Values estimated by a neural network:

We ran ML-r²SCAN+rVV10 on the trigonal tin disulfide (0001)/monoclinic tricalcium tungstate (001) interface (remark: this method failed a lab check) and found that its work of separation W_sep is 0.4 J/m^2.
When the cubic YZn (111)/tetragonal barium titanate (100) interface is calculated with ML-r²SCAN+rVV10 (remark: this method failed a lab check), the work of separation W_sep is 2.8 J/m^2.
We ran ML-r²SCAN+rVV10 on the cubic silver bromide (100)/cubic cadmium fluoride (111) interface (remark: this method failed a lab check) and found that its work of separation W_sep is 0.5 J/m^2.
When the tetragonal hafnium oxide (101)/tetragonal Zr3GeO8 (101) interface is calculated with ML-r²SCAN+rVV10 (remark: this method failed a lab check), the work of separation W_sep is 2.3 J/m^2.
When the tetragonal CdZnTe2 (100) [zincblende (110)]/cubic Ca3PN (110) interface is calculated with ML-r²SCAN+rVV10 (remark: this method failed a lab check), the work of separation W_sep is 0.9 J/m^2.
When the orthorhombic CaAg (111)/cubic boron arsenide (110) interface is calculated with ML-r²SCAN+rVV10 (remark: this method failed a lab check), the work of separation W_sep is 1.7 J/m^2.
We ran ML-r²SCAN+rVV10 on P-3m1 Ba3MgNb2O9(10-12) on Pnma YCuS2(100), fit 2 (remark: this method failed a lab check) and found that its work of separation W_sep is 1.1 J/m^2.
When the rhombohedral cadmium chloride (0001)/hexagonal zinc sulfide (10-10) [4H polytype] interface is calculated with ML-r²SCAN+rVV10 (remark: this method failed a lab check), the work of separation W_sep is 0.2 J/m^2.
When the orthorhombic rhodium(III) oxide (001)/cubic potassium sulfide (110) interface is calculated with ML-r²SCAN+rVV10 (remark: this method failed a lab check), the work of separation W_sep is 1.4 J/m^2.
When the cubic dirhodium phosphide (111)/tetragonal copper gallium sulfide (101) interface, coincidence cell 2 is calculated with ML-r²SCAN+rVV10 (remark: this method failed a lab check), the work of separation W_sep is 1.3 J/m^2.
When the trigonal Ti3O (0001)/tetragonal tantalum phosphide (001) interface, coincidence cell 3 is calculated with ML-r²SCAN+rVV10 (remark: this method failed a lab check), the work of separation W_sep is 5.2 J/m^2.
We ran ML-r²SCAN+rVV10 on the indium monoselenide (0001) [P-6m2]/tetragonal copper(I) sulfide (100) interface (remark: this method failed a lab check) and found that its work of separation W_sep is 0.3 J/m^2.
When the tetragonal hafnium oxide (101)/cubic gallium antimonide (110) interface, coincidence cell 3 is calculated with ML-r²SCAN+rVV10 (remark: this method failed a lab check), the work of separation W_sep is 0.6 J/m^2.
When the hexagonal Ti2AlN (0001)/monoclinic tantalum oxynitride (100) interface is calculated with ML-r²SCAN+rVV10 (remark: this method failed a lab check), the work of separation W_sep is 3.9 J/m^2.
We ran ML-r²SCAN+rVV10 on the cubic calcium fluoride (111)/cubic barium sulfide (100) interface (remark: this method failed a lab check) and found that its work of separation W_sep is 0.4 J/m^2.
We ran ML-r²SCAN+rVV10 on the cubic copper(I) iodide (110)/cubic SiC2N4 (110) interface, coincidence cell 4 (remark: this method failed a lab check) and found that its work of separation W_sep is 0.2 J/m^2.
We ran ML-r²SCAN+rVV10 on the trigonal silicon nitride (10-10)/tetragonal gadolinium vanadate (110) interface (remark: this method failed a lab check) and found that its work of separation W_sep is 2.2 J/m^2.
When the cubic Th3Sb4 (110)/orthorhombic red lead (100) interface is calculated with ML-r²SCAN+rVV10 (remark: this method failed a lab check), the work of separation W_sep is 2.3 J/m^2.
When the orthorhombic La3TaO7 (100)/monoclinic bismuth vanadate (010) interface is calculated with ML-r²SCAN+rVV10 (remark: this method failed a lab check), the work of separation W_sep is 0.9 J/m^2.
We ran ML-r²SCAN+rVV10 on the tetragonal bismuth oxyselenide (112)/monoclinic bismuth vanadate (11-1) interface, coincidence cell 3 (remark: this method failed a lab check) and found that its work of separation W_sep is 0.7 J/m^2.
We ran ML-r²SCAN+rVV10 on the cubic TaIr3 (100)/rhombohedral Ga7Te10 (01-12) interface (remark: this method failed a lab check) and found that its work of separation W_sep is 2.7 J/m^2.
When the cubic cobalt (110)/cubic zinc sulfide (110) interface is calculated with ML-r²SCAN+rVV10 (remark: this method failed a lab check), the work of separation W_sep is 1.9 J/m^2.
We ran ML-r²SCAN+rVV10 on P63/mmc Tc(0001) on P63/mcm Zr5Al3C(10-10) (remark: this method failed a lab check) and found that its work of separation W_sep is 4.1 J/m^2.
When the tetragonal Si3Ge (112) [diamond structure (110)]/trigonal AgScSe2 (10-10) interface is calculated with ML-r²SCAN+rVV10 (remark: this method failed a lab check), the work of separation W_sep is 1.4 J/m^2.
We ran ML-r²SCAN+rVV10 on Pa-3 PtP2(100) on I4/mcm CoSn2(101) (remark: this method failed a lab check) and found that its work of separation W_sep is 1.7 J/m^2.
We ran ML-r²SCAN+rVV10 on the orthorhombic yttrium orthoaluminate (001)/cubic cadmium telluride (100) interface, coincidence cell 2 (remark: this method failed a lab check) and found that its work of separation W_sep is 0.6 J/m^2.
We ran ML-r²SCAN+rVV10 on P6/mmm ThNi2(10-10) on P63/mmc MgMoN2(0001) (remark: this method failed a lab check) and found that its work of separation W_sep is 3.2 J/m^2.
We ran ML-r²SCAN+rVV10 on the cubic sodium chloride (110)/tetragonal calcium tungstate (001) interface (remark: this method failed a lab check) and found that its work of separation W_sep is 0.5 J/m^2.
We ran ML-r²SCAN+rVV10 on the monoclinic tricalcium tungstate (10-1)/hexagonal tungsten disulfide (0001) interface (remark: this method failed a lab check) and found that its work of separation W_sep is 0.4 J/m^2.
When P63/mmc Cr2AlC(10-10) on R-3m Bi2Te3(0001) is calculated with ML-r²SCAN+rVV10 (remark: this method failed a lab check), the work of separation W_sep is 0.7 J/m^2.
When the cubic PrMg (110)/rhombohedral barium hexafluorostannate (10-10) interface is calculated with ML-r²SCAN+rVV10 (remark: this method failed a lab check), the work of separation W_sep is 3.4 J/m^2.
We ran ML-r²SCAN+rVV10 on Fddd TiSi2(001) on Fm-3m ZrO2(111) (remark: this method failed a lab check) and found that its work of separation W_sep is 1.4 J/m^2.